Estimated by a model fitted to DFT

1. Ta(100) [Im3̄m] on top of BPO₄(100) [I4̄]: surrogate r2SCAN+rVV10 (remark: this method failed a lab check: work of separation) interfacial work of separation 0.93 J/m²
2. ThSe(100) [Fm3̄m] on top of MoP(101̄1) [P6̄m2]: surrogate r2SCAN+rVV10 interfacial work of separation 2.62 J/m²
3. C2/m CuAl(10-1) on Pnnm RuSb2(010): surrogate r2SCAN+rVV10 (remark: this method failed a lab check: work of separation) interfacial work of separation 1.61 J/m²
4. Imm2 Cu2GeTe3(010) on Fm-3m Al(111): surrogate r2SCAN+rVV10 interfacial work of separation 0.89 J/m²
5. AgBr(100) [Fm3̄m] on top of KMgH₃(100) [Pm3̄m]: surrogate r2SCAN+rVV10 interfacial work of separation 0.6 J/m²
6. P21/c MoO2(10-1) on Pnma TiSi(110): surrogate r2SCAN+rVV10 interfacial work of separation 2.18 J/m²
7. TaO₂(100) [P4₂/mnm] on top of CoSn(202̄1) [P6/mmm]: surrogate r2SCAN+rVV10 interfacial work of separation 1.37 J/m²
8. Pt₂B(0001) [P6₃/mmc] on top of Ag₂F(011̄1) [P3̄m1]: surrogate r2SCAN+rVV10 interfacial work of separation 2.18 J/m²
9. Y₂Si₂O₇(110) [C2/m] on top of Pr₂O₃(0001) [P3̄m1]: surrogate r2SCAN+rVV10 interfacial work of separation 1.68 J/m²
10. P4/nmm LaCuOS(001) on P-3m1 CaZn2As2(10-11): surrogate r2SCAN+rVV10 interfacial work of separation 1.41 J/m²
11. P63/mmc BN(0001) on Fm-3m ScN(100): surrogate r2SCAN+rVV10 interfacial work of separation 0.36 J/m²
12. LaZn(110) [Pm3̄m] on top of BaSnO₃(110) [Pm3̄m]: surrogate r2SCAN+rVV10 (remark: this method failed a lab check: work of separation) interfacial work of separation 2.92 J/m²